Machine-learning estimates, not calculations

ML-estimated r2SCAN+rVV10 predicts that ThGe(100) (Fm-3m) on top of Mg(0001) (P6_3/mmc) has a work of separation of 1.4 J/m².
ML-estimated r2SCAN+rVV10 predicts that SiSe2(010) (Ibam) on top of LaYO3(001) (Pnma) has a work of separation of 0.4 J/m².
ML-estimated r2SCAN+rVV10 gives P-6m2 LiPd(0001) on C2/m Pt3Si(110) a work of separation of 3.4 J/m².
ML-estimated r2SCAN+rVV10 gives Fd-3m La2Zr2O7(110) on I-42d CuAlS2(110) a work of separation of 1 J/m².
ML-estimated r2SCAN+rVV10 predicts that Au(100) (Fm-3m) on top of LaRu2(111) (Fd-3m) has a work of separation of 2.8 J/m².
ML-estimated r2SCAN+rVV10 gives Ho(10-10) (P6_3/mmc) on top of MgS(100) (Fm-3m) (remark: this method failed a lab check: work of separation) a work of separation of 1.1 J/m².
ML-estimated r2SCAN+rVV10 predicts that NbIr3(110) (Pm-3m) on top of MoP(0001) (P-6m2) has a work of separation of 5.5 J/m².
ML-estimated r2SCAN+rVV10 predicts that P63/mmc Mg(0001) on Fm-3m Na2S(111) (remark: this method failed a lab check: work of separation) has a work of separation of 0.3 J/m².
ML-estimated r2SCAN+rVV10 predicts that Fm-3m La(110) on P63/mmc MoS2(0001) (remark: this method failed a lab check: work of separation) has a work of separation of 1.2 J/m².
ML-estimated r2SCAN+rVV10 predicts that Im-3m Ir3Ge7(100) on Fm-3m LaP(100) (remark: this method failed a lab check: work of separation) has a work of separation of 1.6 J/m².
ML-estimated r2SCAN+rVV10 predicts that In(101) (I4/mmm) on top of Al(110) (Fm-3m) has a work of separation of 1.2 J/m².
ML-estimated r2SCAN+rVV10 gives CoAl(110) (Pm-3m) on top of SnSe(100) (Pnma) (remark: this method failed a lab check: work of separation) a work of separation of 1.2 J/m².